These calculated values have been blurred a little, so none is exact

monoclinic HfO2, extra, interstitial oxygen atom beside tungsten on the hafnium site / approximate HSE06 (remark: the host may rearrange around W_Hf–O_i(-4)) / binding energy (positive if they attract) (W_Hf(-1) + O_i(-2) + e⁻ → W_Hf–O_i(-4)) -0.02 eV
diamond cubic Si (Fd-3m), Zn substituting for Si adjacent to a single Fe interstitial / approximate HSE06 / binding energy (positive if they attract) (between neutral defects) 1.89 eV
4H-SiC, defect pair of antisite silicon on the carbon sublattice and a vanadium atom occupying a silicon lattice site / approximate HSE06 / E_bind for (Si_C–vanadium_Si)^{0} from Si_C^{0} + vanadium_Si^{0} (> 0 is attractive) 0.21 eV
wurtzite GaN, complex of As at a N site and substitutional C on the N sublattice / approximate HSE06 / association energy for As_N(0) + C_N(-1) → As_N–C_N(-1) -0.59 eV